NaHfSc4Ti6Cr2N12(10-11) surface (R-3m); an ML model of the study of adsorption in HSE06+D4 (starting from r2SCAN's structures); ΔE_ads(CO) at the HSE06-D4 level -2.31 eV
monolayer WSSe (S side down) on Ag(100); ML-r2SCAN+rVV10 with HSE06 band edges (remark: this method failed a lab check); n-type Schottky barrier height 0.39 eV
ZrCo/a-SiO2 gate stack; ML-r2SCAN (remark: a learned potential made the glass); ideal work of separation with unrelaxed surfaces 2.26 J m⁻²
Cr2TiN2 (C2/m); ML-r2SCAN; shear modulus 137 GPa
Gd2AsO5 (P-1); ML-r2SCAN; E_f -2.89 eV per atom
BiCdSiS4 (P4/nnc), neutral S vacancy, S-rich; ML-r2SCAN; E_f 2.51 eV
YAu6In (Pmm2); ML-r2SCAN; shear modulus 22.8 GPa
interface between In(101) and β-gallia-structured Al2O3(100); ML-r2SCAN+rVV10 (remark: this method failed a lab check); work of interfacial separation per unit area 0.36 J m⁻²
TiO2(110) [P42/mnm]/GeTe(11-20) [R3m] heterojunction; ML-r2SCAN+rVV10 with HSE06 band edges; VBM of TiO2 relative to GeTe -3.08 eV
amorphous Ti0.64Si0.36O2; ML-HSE06 (remark: a learned potential made the glass); predicted gap with tail states 4.21 eV
AgGa3As2Te2 (Pmc21); ML-HSE06; predicted band gap 0.69 eV
RuAl on Si(001); ML-r2SCAN with HSE06 band edges (remark: this method failed a lab check); n-type Schottky barrier height 0.63 eV
HfGa3/Si(001), with Ge segregated at the interface; ML-r2SCAN with HSE06 band edges (remark: this method failed a lab check); n-type Schottky barrier height 0.31 eV
CaIn2Al3 (C2/m); ML-r2SCAN; E_f -0.15 eV per atom
Sb2Se2S(10-17) surface (R3m), from the bulk band edges; ML-HSE06; ionization energy 5.17 eV
Ba2TiO3F2 (P4/nmm), nitrogen at the oxygen position (N(O)); ML-r2SCAN with HSE06 band edges (remark: further charges may be stable); charge-state transition level (−/0) referenced to the VBM 1.92 eV
Y2Sc2FeB3O12 (P-1); ML-HSE06; static ε_r 15.1
ZrVO4(001) surface (C2/m), from the bulk band edges; ML-r2SCAN+U; ionization energy 6.42 eV
K2HfO3 (Pnma); ML-r2SCAN; static ε_r 9.2
Ag2CrO5 (C2/c); ML-r2SCAN; bulk elastic modulus 56 GPa
MgNbF6 (C2/m); ML-r2SCAN; E_f -3.49 eV per atom
P213 CoSi(110) on P6322 BaAl2O4(10-10); ML-r2SCAN+rVV10 with HSE06 band edges (remark: this method failed a lab check); n-type Schottky barrier height 1.94 eV
BaWO3F2 (P21); ML-r2SCAN; bulk elastic modulus 55 GPa
Ta3Se2 (I4/mmm); ML-PBEsol; electrical resistivity at 300 K 24.0 uOhm cm